Machine-learning estimates, not calculations

crystal	space group	system	functional	remark	result
hafnon, HfSiO4	-	complex of a F_O substitution and an Y_Si substitution	ML-predicted HSE06	shallow levels aren't counted	transition level above valence band (+2/+1) 0.3 eV
polar orthorhombic HfO2	-	nearest-neighbour pair of a single Sr atom replacing Hf and a single As atom replacing O	ML-HSE06	shallow levels aren't counted	thermodynamic +5/+3 level above the valence band 1.44 eV
α-quartz SiO2	P3221	B replacing a Si atom next to Hf on the Si site	estimated HSE06	shallow levels aren't counted	transition level above valence band (+1/0) 0.33 eV
silicon	-	single F interstitial paired with the Cu interstitial at nearest-neighbour distance	surrogate HSE06	shallow levels aren't counted	ε(+2/0) above the valence band maximum 0.27 eV
β-Ga2O3	-	Se atom occupying an O site next to Si at a Ga site	ML-HSE06	shallow levels aren't counted	ε(+6/+5) − E_V 0.05 eV
monoclinic ZrO2	-	substitutional aluminum on the zirconium sublattice next to a vacant zirconium site	ML-estimated HSE06	shallow levels aren't counted	-1/-3 level relative to the VBM 2.06 eV
Hf0.5Zr0.5O2 in hafnia's polar orthorhombic form, with Hf and Zr in alternate (001) planes	-	Ge_Zr-In_Hf pair	ML-estimated HSE06	shallow levels aren't counted	position of the +1/0 level above the VBM 0.62 eV
hexagonal La2O3	-	one H atom in an interstitial position paired with In on the La sublattice at nearest-neighbour distance	surrogate HSE06	shallow levels aren't counted	+1/-1 level, VBM-referenced 3.38 eV
2H-AlN	-	Mg replacing an Al atom beside substitutional As on the N sublattice	ML-predicted HSE06	shallow levels aren't counted	position of the +1/0 level above the VBM 1.38 eV
α-Al2O3	-	single F interstitial with one N atom in an interstitial position as its nearest neighbour	ML-estimated HSE06	shallow levels aren't counted	-1/-2 ionization level above the VBM 4.12 eV
3C-SiC	-	substitutional S on the Si site next to Bi at a site normally held by Si	ML-estimated HSE06	shallow levels aren't counted	ε(+3/+2) − E_V 1.17 eV
wurtzite GaN	-	first-neighbour pair formed by the In-on-Ga substitution and the Mn_i defect	ML-estimated HSE06	shallow levels aren't counted	transition level above valence band (+1/0) 2.31 eV
rutile GeO2	-	P on Ge's site next to Y on Ge's site	ML-HSE06	shallow levels aren't counted	+1/0 level, VBM-referenced 0.44 eV
wurtzite ZnO	P63mc	nearest-neighbour configuration of Se at a site normally held by O and Mg substituting for Zn	ML-HSE06	shallow levels aren't counted	transition level for +1/0 relative to the VBM 0.29 eV
MgO	Fm-3m	nearest-neighbor pair of a chromium atom at an interstitial site and boron in place of one magnesium atom	ML-estimated HSE06	shallow levels aren't counted	position of the 0/-1 level above the VBM 5.83 eV